* monolayer ZrSe2 on Y(0001): ML-r²SCAN+rVV10 with HSE06 band edges (remark: this method failed a lab check) n-type Schottky barrier 0.27 eV
* NiMg₅Zn₄ (P4/mmm): ML-r²SCAN predicted band gap 0.00 eV
* Ti₈B₁₆H (P-6m2): ML-r²SCAN E_form -1.01 eV/atom
* LiAg₃HfTe₄ (Cm): ML-r²SCAN+rVV10 mh 0.63 m_0
* BaAg₂Cr₂ (I4/mmm), neutral missing barium atom (VBa), Ba-rich: ML-r²SCAN E_form 2.91 eV
* NiP₁₀ (Ibca): ML-r²SCAN+rVV10 average electron effective mass 0.71 m_0
* Ba₈PdAu₂ (C2/m), (001) facet: ML-r²SCAN E_vac − EF 2.35 eV
* BBiH₆ (Pmn2₁), (010) facet: ML-r²SCAN+rVV10 surface energy σ 0.14 J/m^2
* bilayer InGeSe: ML-r²SCAN+rVV10 (remark: this method failed a lab check) ideal work of separation 0.252 J/m^2
* Ac₂MnAlO₅ (Cmc2₁): ML-HSE predicted band gap 0.26 eV
* amorphous nickel-molybdenum-silicon (69 at.% Ni, 10 at.% Mo and 21 at.% Si): ML-r²SCAN (remark: a learned potential made the glass; the modulus is about 15% above a fully relaxed glass's) tensile modulus 140 GPa
* amorphous Pb-Ba-Ta-O (cation ratio Pb:Ba:Ta = 40:33:27): ML-r²SCAN+rVV10 (remark: a learned potential made the glass) tensile modulus 37.3 GPa